* NaZnF3 (Pnma): ML-r2SCAN+U electron effective mass me* along the c direction 0.52 mₑ
* MnCu2Zn (Fm-3m, no. 225): ML-r²SCAN figure of merit ρ0λ 8.1 ×10⁻¹⁶ Ω m²
* Ta3SnTe7Pt3 (C2/m, no. 12): ML-r²SCAN cohesive energy 4.76 eV atom⁻¹
* Ca7Zr(BO3)6 (R-3, no. 148): ML-r²SCAN vt 3.64 km/s
* SrNd2FeS5 (I4/mcm, no. 140): ML-r²SCAN universal anisotropy factor AU 0.132
* Ni2Pt3 (I4/mmm, no. 139): ML-r²SCAN longitudinal wave velocity 4.63 km/s
* InPtZn11 (C2/m): ML-r²SCAN figure of merit ρλ along the optimal transport axis 10.7 ×10⁻¹⁶ Ω m²
* Y4PdTe2Se (P2/m, no. 10): ML-r2SCAN+rVV10 cohesive energy with SOC 5.10 eV atom⁻¹
* Sc2IrSe6 (C2/m, no. 12): ML-r²SCAN DOS(EF) 0.298 per eV per atom
* Pd5F5Sn2 (Pm, no. 6): ML-r²SCAN reflectance at 633 nm 41.4 %
* Ni3Mo5PO17 (P3m1, no. 156): ML-r2SCAN+U unscreened Drude ħω_p 0.93 eV
* FeCo3B2 (Fmm2, no. 42): ML-r²SCAN reflectance at 650 nm 56.8 %